All results below come from a machine-learned surrogate that estimates what the named method would give; none is a calculation or measurement. Some random noise has been added.

For silicon with the Br_Si substitutional defect sitting right next to Bi at a site normally held by Si (remark: all defects neutral), the pair binding energy expected from estimated HSE06 is 1.3 eV.
The neutral-interstitial binding energy for a complex of one vacancy and four Ge on adjoining lattice sites in Si (Fd-3m) after capturing an extra Al atom between lattice sites, according to estimated HSE06, is 5.8 eV.
We consider interstitial Zn attached to a complex of one vacancy and two Te on adjoining lattice sites in Si, for which the estimated HSE06 attachment energy (one extra neutral interstitial joining a neutral cluster, positive if bound) is about 3.6 eV.
If you need the binding energy (energy released when two neutral defects form a neutral pair) for the first-neighbour pair formed by an interstitial Sc atom and the Mo_i defect in silicon, estimated HSE06 gives about 1.3 eV.
For a complex of one Ba atom in place of a host Ge atom and an interstitial Ag atom at nearest-neighbour separation in SiGe (F-43m), the estimated HSE06 pair binding energy (neutral charge states, negative if unbound) is 2.7 eV.
For Co at an interstitial site and P at a site normally held by Si in adjacent positions in the Si (Fd-3m) lattice, estimated HSE06 gives the neutral-pair binding energy (positive when the pair is more stable than its separate neutral parts) as 0.5 eV.
[estimated HSE06] The binding energy (cost of moving the two defects far apart, all species neutral) for Zr occupying one Ge site immediately neighbouring Bi occupying one Ge site in SiGe is about 0.9 eV.
With estimated HSE06, the binding energy (energy released when two neutral defects form a neutral pair) for one Fe atom in an interstitial position paired with the Zr-on-Ge substitution at nearest-neighbour distance in SiGe (F-43m) is 1.61 eV.
Entry for the defect in germanium made by adding a single Ti interstitial to the dopant-decorated vacancy As4V: estimated HSE06 trapping energy (energy released when the neutral cluster binds one more neutral interstitial) = 1.88 eV.
[estimated HSE06] The neutral complex binding energy for N occupying one Ge site and one In atom in place of a host Ge atom side by side in germanium is 1.9 eV.
Within the estimated HSE06 approximation, the defect-pair binding energy for the nearest-neighbour configuration of the N interstitial and Pt at a site normally held by Si in Si (Fd-3m) (remark: all defects neutral) takes the value 1.2 eV.
The short answer is that the estimated HSE06 pair binding energy (neutral charge states, negative if unbound) for a pair of adjacent defects in germanium comprising Pd on a host lattice site and substitutional S is 1.80 eV.
In the estimated HSE06 description of a vacancy whose nearest neighbours include one P and three Zn in Si, the overall cluster binding energy (all species neutral, positive when more stable than the fully separated parts) is 7.07 eV.
The table lists the estimated HSE06 total complex binding energy (summed formation energies of the neutral constituents minus that of the neutral cluster) for a vacancy decorated with two P and one In on adjacent substitutional sites in silicon as 5.3 eV.
